crystal  symmetry  method  remark  result
LiTaO3 (11-20) (R3c)/MgNb2O6 (100) (Pbcn)  -  ML-r²SCAN+rVV10 with HSE06 band edges  -  hole barrier from LiTaO3 into MgNb2O6 0.0 eV
6H-SiC (000-1)–Y2C interface  -  ML-r²SCAN with HSE06 band edges  this method failed a lab check  Schottky barrier height for electrons 2.2 eV
Ga0.5Al0.5As/Ge0.9375Si0.0625 heterojunction on a (001) GaAs substrate  -  ML-HSE06 + spin-orbit coupling  this method failed a lab check  hole barrier from Al0.5Ga0.5As into Si0.0625Ge0.9375 -0.9 eV
Hf6 Sc1 Zr1  #38  ML-DFT-r2SCAN  -  ħω_p 3.2 eV